Predictions of a model fitted to DFT (not first-principles results):

ML-r2SCAN+U run on PbNi2Fe(PO4)3 in Imma finished: electron band mass = 31 m0
ML-DFT-r2SCAN run on Li3FeCuH6 in R-3m finished: electron band mass = 0.87 m0
ML-DFT-r2SCAN run on BaFe4Ge3O13 in P63 finished: electron band mass = 23.3 m0
ML-r2SCAN+U run on Ti2PdZrO6 in P1 finished: electron band mass = 3.2 m0
ML-DFT-r2SCAN run on CsKMgH4 in Cmcm finished: electron band mass = 0.56 m0
ML-r2SCAN+U run on ordered Mg0.75Zn0.25O in Cmmm finished: electron band mass = 0.33 m0
ML-r2SCAN+U+rVV10 run on Sr6V2Zn3CuO6F18 in P-1 finished: electron band mass = 21.3 m0
ML-r2SCAN+rVV10 run on Na2SeBr6 in Fm-3m finished: electron band mass = 0.39 m0
ML-r2SCAN+rVV10 run on C8H20N6NiPb2 in P-1 finished: electron band mass = 2.04 m0
ML-DFT-r2SCAN run on Si5Se6 in F-43m finished: electron band mass = 0.66 m0
ML-r2SCAN+U run on Ru3(P2O7)2 in Pba2 finished: electron band mass = 12.4 m0
ML-r2SCAN+rVV10 run on C17H16N2 in P-1 finished: electron band mass = 5.6 m0